Rough figures, taken from calculations and perturbed at random

One As atom in place of a host Si atom and an extra C atom between lattice sites on neighbouring sites in 4H-SiC was studied in approximate HSE06, where its binding energy of the 0 complex equals 0.73 eV. Within approximate HSE06, Ba on Hf's site next to Ba on Hf's site in monoclinic HfO2 (remark: a lower state of Ba_Hf–Ba_Hf(+1) may be missing; the host may rearrange around Ba_Hf(+1); a lower state of Ba_Hf(+1) may be missing; the host may rearrange around Ba_Hf(0)) is found to have a binding energy (attraction positive) for Ba_Hf(0) + Ba_Hf(+1) → Ba_Hf–Ba_Hf(+1) of 2.12 eV. The nearest-neighbour configuration of the C-on-As substitution and the V_As defect in cubic BAs (F-43m) was studied in approximate HSE06 (remark: C_As–v_As(-1) can rearrange into a lower defect; v_As(0) can rearrange into a lower defect), where its reaction energy gain for C_As(-1) + v_As(0) → C_As–v_As(-1) equals 0.56 eV. C on Ga's site next to Li on Ga's site in alpha-GaN was studied in approximate HSE06 (remark: the host may rearrange around C_Ga–Li_Ga(+2)), where its +2/+1 level, VBM-referenced equals 0.51 eV. O on N's site next to interstitial N in wurtzite AlN was studied in approximate HSE06 (remark: O_N–N_i(+2) is lower with its parts further apart; the host may rearrange around O_N–N_i(+2)), where its binding energy associated with O_N(+1) + N_i(+1) → O_N–N_i(+2) equals -0.86 eV. Within approximate HSE06, Mg on Al's site in θ-Al2O3 (C2/m) is found to have a transition level for +1/0 relative to the VBM of 0.65 eV. Cl(i) in charge state +1 in HfSiO4 (zircon-type) was studied in approximate HSE06 (remark: The lowest form's or the saddle's largest moves, in the smaller cell and then in HSE06, add up to over 0.8 Å, so HSE06's value is less sure), where its migration barrier (along [0 0 1]) equals 0.45 eV. Ge on Si's site next to N on Si's site in diamond cubic Si (Fd-3m) was studied in approximate HSE06, where its charge-conserving binding energy for Ge_Si(0) + N_Si(0) → Ge_Si–N_Si(0) equals 0.5 eV. The Ta_Hf-V_Hf complex in HfZrO4 (Pc) (an ordered alloy) was studied in approximate HSE06 (remark: Ta_Hf–v_Hf(-4) may not be converged; Ta_Hf–v_Hf(-5) may not be converged), where its distance of the -4/-5 level below the conduction band equals 0.15 eV. Within approximate HSE06, a complex of a Hf_Si substitution and oxygen substituting for nitrogen in β-Si3N4 (remark: the host may rearrange around Hf_Si–O_N(-1)) is found to have a +1/-1 transition level relative to the CBM (downward) of 2.45 eV. Within approximate r2SCAN, Cu migration by the interstitial mechanism in ZnTe (F-43m) (zinc-blende, charge +1) is found to have a long-range migration barrier (in all three dimensions) of 0.64 eV. Within approximate r2SCAN, interstitial Sb in charge state -1 in Y3Al5O12 (garnet) (remark: In r2SCAN a form with the displaced host atom further from the guest, or the host further rearranged, lies up to 0.4 eV below the lowest compact form; The lowest form's or the saddle's largest moves, in the smaller cell and then in HSE06, add up to over 0.8 Å, so HSE06's value is less sure) is found to have a migration enthalpy (in all three dimensions) of 1.22 eV.